Estimates from a network trained on simulations for known or invented materials (not first-principles results)

With ML-r2SCAN+rVV10, we obtain for the Nb₂AlC (0001) (P6₃/mmc)/Ho (0001) (P6₃/mmc) interface (remark: this method failed a lab check) an ideal work of separation of 3.48 J m-2.

With ML-r2SCAN meta-GGA, we obtain for Cd4BeTe5 [I-4] an electron effective mass of 0.126 m_0.

With ML-r2SCAN+rVV10, we obtain for titanium niobium tungsten oxide glass (Nb/(Ti+Nb+W) = 0.18, W/(Ti+Nb+W) = 0.1) (remark: a learned potential made the glass) a mass density (ρ) of 4.40 g/cm^3.

With ML-r2SCAN meta-GGA, we obtain for the Br_Sr–Sr_Br double antisite in rubidium strontium bromide (Rb₂SrBr₄) [Pbam] (charge: 0) an energy cost of swapping two nearby atoms of 3.90 eV.